Rough figures, taken from calculations and perturbed at random

approximate HSE06 run on h-BN (P63/mmc), Be-on-B substitution paired with one O atom in place of a host N atom at nearest-neighbour distance finished: binding energy (positive if they attract) (between neutral defects) = 6.5 eV
approximate HSE06 run on ferroelectric orthorhombic HfO2, substitutional fluorine on the oxygen sublattice next to zirconium on the hafnium site finished: binding energy (positive if they attract) (F_O(+1) + Zr_Hf(0) → F_O–Zr_Hf(+1)) = -0.01 eV
approximate HSE06 run on monoclinic ZrO2, N_O-N_O complex finished: binding energy (positive if they attract) (N_O(-1) + N_O(+2) → N_O–N_O(+1)) = 1.7 eV
approximate HSE06 run on anatase TiO2, nearest-neighbor pair of a vacant Ti site and a Nb_Ti substitution (remark: the host may rearrange around Nb_Ti–v_Ti(+2); the host may rearrange around v_Ti(0)) finished: binding energy (positive if they attract) (Nb_Ti(+1) + v_Ti(0) + h⁺ → Nb_Ti–v_Ti(+2)) = 0.18 eV
approximate HSE06 run on HfSiO4 (I41/amd), complex of Ti on the Hf sublattice and the Hf monovacancy at nearest-neighbour separation (remark: the host may rearrange around Ti_Hf–v_Hf(+1); the host may rearrange around v_Hf(+1)) finished: fixed-charge binding energy (q = +1) = 0.93 eV
approximate HSE06 run on 4H-SiC (P63mc), substitutional Ti on the Si sublattice next to interstitial F finished: binding energy of the +1 complex = 1.43 eV
approximate HSE06 run on zinc-blende GaAs, extra, interstitial hydrogen atom beside sulfur on the arsenic site finished: binding energy evaluated at the conduction band's bottom = 1.05 eV